ML-r²SCAN+rVV10 with HSE06 band edges gives P3̄m1 BaMg₂Bi₂(0001) contacted by Fm3̄m InTe(100) (remark: this method failed a lab check) an n-type Schottky barrier of 0.8 eV.
ML-r²SCAN+rVV10 with HSE06 band edges gives P2/c NiWO₄(010) contacted by Pnma Ni₂Si(001) (remark: this method failed a lab check) an n-type Schottky barrier of 0.6 eV.
ML-r²SCAN+rVV10 with HSE06 band edges predicts that P3̄m1 CaMg₂Bi₂(0001) contacted by P6₃/mmc Co(101̄0) (remark: this method failed a lab check) has an n-type Schottky barrier of 0.5 eV.
ML-r²SCAN+rVV10 with HSE06 band edges gives R-3m PdCoO2(01-12) on P-3m1 La2O2S(01-11) (remark: this method failed a lab check) an n-type Schottky barrier of 2.2 eV.
ML-r²SCAN+rVV10 with HSE06 band edges gives P4₂/mnm CoF₂(110) contacted by Pm3̄m Ti₃InN(100), lattice match 4 (remark: this method failed a lab check) an n-type Schottky barrier of 2.3 eV.
ML-r²SCAN+rVV10 with HSE06 band edges predicts that P4̄m2 InGaSb₂(100) [zincblende (110)] contacted by Fm3̄m Pt(110) (remark: this method failed a lab check) has an n-type Schottky barrier of 0.0 eV.
ML-r²SCAN+rVV10 with HSE06 band edges gives P63/mmc Cr2AlC(0001) on Cmce LaOS(111) (remark: this method failed a lab check) an n-type Schottky barrier of 1.7 eV.
ML-r²SCAN+rVV10 with HSE06 band edges gives Pm-3m FeCo(110) on P-3m1 CaZn2As2(0001) (remark: this method failed a lab check) an n-type Schottky barrier of 0.7 eV.
ML-r²SCAN+rVV10 with HSE06 band edges predicts that I4/mcm W2B(211) on P42/mnm ZnF2(110) (remark: this method failed a lab check) has an n-type Schottky barrier of 1.6 eV.
ML-r²SCAN+rVV10 with HSE06 band edges gives R3̄m MgCN₂(112̄0) contacted by P6₃/mmc Ti₂AlN(0001) (remark: this method failed a lab check) an n-type Schottky barrier of 1.5 eV.
ML-r²SCAN+rVV10 with HSE06 band edges gives C2/c GdNbO₄(010) contacted by P3̄m1 Ta₂C(0001) (remark: this method failed a lab check; 4f levels left out) an n-type Schottky barrier of 0.9 eV.
ML-r²SCAN+rVV10 with HSE06 band edges predicts that Pmc2₁ InGaN₂(010) [wurtzite (10-10)] contacted by Pm3̄m PdCu₃(110) (remark: this method failed a lab check) has an n-type Schottky barrier of 0.3 eV.
ML-r²SCAN+rVV10 with HSE06 band edges gives Pnnm In₄Se₃(010) contacted by Fm3̄m NbN(100) (remark: this method failed a lab check) an n-type Schottky barrier of -0.1 eV.
ML-r²SCAN+rVV10 with HSE06 band edges gives Fm3̄m LiF(100) contacted by P6₃/mmc Zr(0001) (remark: this method failed a lab check) an n-type Schottky barrier of 4.5 eV.
ML-r²SCAN+rVV10 with HSE06 band edges predicts that P4̄2₁m BaS₃(001) contacted by Pm3̄m ScRh₃(110) (remark: this method failed a lab check) has an n-type Schottky barrier of 0.8 eV.
ML-r²SCAN+rVV10 with HSE06 band edges gives P2₁2₁2₁ ZnO₂H₂(010) contacted by P3̄m1 Sb₂Te(0001) (remark: this method failed a lab check) an n-type Schottky barrier of 1.8 eV.
ML-r²SCAN+rVV10 with HSE06 band edges predicts that F4̄3m TaRuSb(110) contacted by Fm3̄m Pb(100) (remark: this method failed a lab check) has an n-type Schottky barrier of 0.7 eV.
ML-r²SCAN+rVV10 with HSE06 band edges predicts that R-3m PtCoO2(01-12) on P63mc MgTe(11-20) (remark: this method failed a lab check) has an n-type Schottky barrier of 2.0 eV.
ML-r²SCAN+rVV10 with HSE06 band edges gives P6₃mc BeO(112̄0) contacted by Pnma NiGe(011) (remark: this method failed a lab check) an n-type Schottky barrier of 5.0 eV.
ML-r²SCAN+rVV10 with HSE06 band edges gives R3̄m RbHoS₂(0001) contacted by Im3̄m Fe(110) (remark: this method failed a lab check; 4f levels left out) an n-type Schottky barrier of 2.9 eV.
ML-r²SCAN+rVV10 with HSE06 band edges gives P3̄1m CdAs₂O₆(101̄2) contacted by Pnnm Pd₂B(101) (remark: this method failed a lab check) an n-type Schottky barrier of 0.8 eV.
ML-r²SCAN+rVV10 with HSE06 band edges predicts that F4̄3m AlP(110) contacted by Pm3̄m ZrRu(100) (remark: this method failed a lab check) has an n-type Schottky barrier of 0.7 eV.
ML-r²SCAN+rVV10 with HSE06 band edges predicts that P-6m2 MoP(10-10) on P42/mnm Bi2MgO6(100) (remark: this method failed a lab check) has an n-type Schottky barrier of -0.9 eV.
ML-r²SCAN+rVV10 with HSE06 band edges gives Fm3̄m CrN(100) contacted by Fm3̄m LaSb(100) (remark: this method failed a lab check) an n-type Schottky barrier of 0.6 eV.